Calculated results with some random noise added

wurtzite GaN, complex of interstitial F and S substituting for N at nearest-neighbour separation by approximate HSE06 (remark: the host may rearrange around S_N–F_i(+2)) => +2/0 transition level relative to the CBM (downward) 3 eV
zinc-blende GaAs, Si on the Ga sublattice paired with O on the As sublattice at nearest-neighbour distance by approximate HSE06 => neutral binding energy 1.56 eV
monoclinic HfO2, W-on-Hf substitution in the first coordination shell of the S_O substitutional defect by approximate HSE06 (remark: some electrons of S_O–W_Hf(-3) may be the host's own; a level of S_O–W_Hf may be missing) => ε(-1/-3) − E_V 5.46 eV
α-Al2O3, substitutional C on the O site and a vacancy left by a missing O atom side by side by approximate HSE06 (remark: the host may rearrange around C_O–v_O(-2); the host may rearrange around C_O–v_O(-3); a lower state of C_O–v_O(-3) may be missing) => ε(-2/-3) above the valence band maximum 7.92 eV
SiC in F-43m, +1 state of As_Si + V_Si complex, 3C by approximate r2SCAN (remark: In r2SCAN the search met a form with two or more host atoms on other elements' sites, 2.7 eV under the path's top; The program warned of excitonic_instability at the lowest form or on the highest hop, so an electronic state may not be the lowest; At the highest saddle the closed shell isn't the lowest electronic state; If the spin changes on the way, to 2 unpaired electrons, the barrier in r2SCAN could be as low as 5.59 eV; If the spin changes on the way, to 2 unpaired electrons, the barrier in HSE06 could be as low as 6.25 eV) => migration energy (in all three dimensions) 6.07 eV
hexagonal La2O3 in P-3m1, Si on the La sublattice in the first coordination shell of an interstitial O atom by approximate HSE06 => complex binding energy for total charge +1 -0.44 eV
β-Ga2O3, missing gallium atom by approximate HSE06 (remark: v_Ga(+1) can rearrange into a lower defect; the host may rearrange around v_Ga(+1); v_Ga can rearrange into a lower defect) => (+1/-1) level measured from the valence band maximum 1.13 eV
CaF2 in Fm-3m, complex of the Y_Ca substitutional defect and substitutional Y on the Ca site at nearest-neighbour separation by approximate HSE06 (remark: the host may rearrange around Y_Ca–Y_Ca(-1); the host may rearrange around Y_Ca(-1)) => binding energy of the -1 complex 0.81 eV
BN in F-43m, Br on interstitial sites carrying total charge +1, zinc-blende by approximate r2SCAN => kinetic barrier to long-range diffusion (in all three dimensions) 5.82 eV
wurtzite AlN, O_N-V_Al pair by approximate HSE06 => transition level above valence band (0/-1) 2.25 eV
GeO2 in P3121, -1 state of the N_O-V_O pair, α-quartz by approximate r2SCAN (remark: At the highest saddle the closed shell isn't the lowest electronic state) => energy barrier for diffusion (excluding formation) (in all three dimensions) 2.99 eV
HfSiO4 in I41/amd, substitutional F on the O site directly beside P on the Si sublattice by approximate HSE06 => transition level above valence band (+2/0) 3.76 eV
zinc-blende CdTe in F-43m, H at an interstitial site and one Cl atom in place of a host Te atom side by side by approximate HSE06 => binding energy of the complex formed via Cl_Te(+1) + H_i(-1) → Cl_Te–H_i(0) 1.03 eV
monoclinic ZrO2 in P21/c, Ta-on-Zr substitution directly beside a single Sc atom replacing Zr by approximate HSE06 => energy lowering upon pairing, Sc_Zr(-1) + Ta_Zr(0) → Sc_Zr–Ta_Zr(-1) -0.38 eV
cubic Y2O3, Al at a site normally held by Y paired with the Zr_Y substitutional defect at nearest-neighbour distance by approximate HSE06 => neutral complex dissociation energy 0.53 eV
HfZrO4 in Pc, nearest-neighbor pair of Ta on the Hf site and Al substituting for Zr, an ordered alloy by approximate HSE06 (remark: the host may rearrange around Al_Zr–Ta_Hf(+2); the host may rearrange around Al_Zr(+1)) => stabilization energy of the pair in Al_Zr(+1) + Ta_Hf(+1) → Al_Zr–Ta_Hf(+2) 0.66 eV